compound & space group & case & method & E_surf [J m-2] \\
\hline
AgYS₂ & P6₃/mmc, No. 194 & (101̄1) slab & ML-DFT-r2SCAN & 0.58 \\